formula	space group	theory	result
monoclinic MnGe13Si17P	Pm, No. 6	ML-r²SCAN	high-frequency dielectric constant ε_∞ (r2SCAN) 15.2
orthorhombic Sr5La2Cu2Se2O9	Pca21, No. 29	ML-HSE	optical dielectric constant 4.55
tetragonal YHf2VO8	I-42m, No. 121	ML-r²SCAN	optical dielectric constant 4.76
Ca2Si5N8	Pmn21	ML-r²SCAN	optical dielectric constant 4.17
orthorhombic SrNiC2	Amm2, No. 38	ML-r²SCAN	optical dielectric constant 11.0
monoclinic YbSbO4	P21/c, No. 14	ML-r²SCAN	optical dielectric constant 4.28
orthorhombic BiVS4	Pbcn, No. 60	ML-r²SCAN	optical dielectric constant 11.6
SrYLiSe3	Pmm2	ML-r²SCAN	high-frequency dielectric constant ε_∞ (r2SCAN) 5.52
triclinic K2Mn(SO4)2·2H2O	P-1, No. 2	ML-r2SCAN+U and HSE06	optical dielectric constant 2.32
monoclinic Ba2Na5Li5Hg3Se10	C2, No. 5	ML-r²SCAN	high-frequency dielectric constant ε_∞ (r2SCAN) 5.26
monoclinic Ag2SiF6	C2/m, No. 12	ML-HSE	optical dielectric constant 2.30
monoclinic KTlGe2Cl6	C2/c, No. 15	ML-r2SCAN and r2SCAN+rVV10	optical dielectric constant 3.38
tetragonal Cs2Tl8LuAl9Ti10Se40	P-4, No. 81	ML-HSE	optical dielectric constant 5.75
V2(PO4)3	P-1	ML-HSE	optical dielectric constant 3.90
trigonal Mo3Se2S4	P-3, No. 147	ML-r2SCAN and r2SCAN+rVV10	optical dielectric constant 12.0
MnWBr6	C2/c	ML-HSE	optical dielectric constant 4.88
cubic BaSO4	P213, No. 198	ML-r²SCAN	high-frequency dielectric constant ε_∞ (r2SCAN) 2.53
monoclinic Y2Fe2Sb4O13	C2/c, No. 15	ML-HSE06, on the structure from r2SCAN	optical dielectric constant 4.45
Hf2RuPdAs2	I-42d	ML-r²SCAN	optical dielectric constant 17.6
tetragonal Cs6Tc2Po3F26	P43, No. 78	ML-r²SCAN	high-frequency dielectric constant ε_∞ (r2SCAN) 2.44
orthorhombic YZr2F11	Ibam, No. 72	ML-r²SCAN	high-frequency dielectric constant ε_∞ (r2SCAN) 2.34
Y6Lu4Zn5Se20	P-4m2	ML-r2SCAN and HSE06	optical dielectric constant 6.83
rhombohedral Ba2Sr2CaCuO6	R-3m, No. 166	ML-r²SCAN	high-frequency dielectric constant ε_∞ (r2SCAN) 4.30
monoclinic GeH2C6O4S	C2/c, No. 15	ML-HSE	optical dielectric constant 2.98
SnTeS3	P21/c	ML-HSE	optical dielectric constant 8.8
Cs2YbPrMg2Cd4S10	R-3	ML-HSE	optical dielectric constant 4.75
tetragonal RbK2AsO4	I-42m, No. 121	ML-HSE06, on the structure from r2SCAN	HSE06 electronic dielectric constant 2.42
hexagonal HfTc2Se6	P-6m2, No. 187	ML-r2SCAN and r2SCAN+rVV10	optical dielectric constant 12.5
trigonal Ba2Al6O11	P-31m, No. 162	ML-r²SCAN	high-frequency dielectric constant ε_∞ (r2SCAN) 2.99
rhombohedral Li2ZrSe3	R-3, No. 148	ML-HSE	optical dielectric constant 7.38
monoclinic Ba3Ta6Ge4O26	P21, No. 4	ML-r²SCAN	optical dielectric constant 3.98
orthorhombic Si4H14F5N2Sc	Ibam, No. 72	ML-r2SCAN and r2SCAN+rVV10	optical dielectric constant 2.37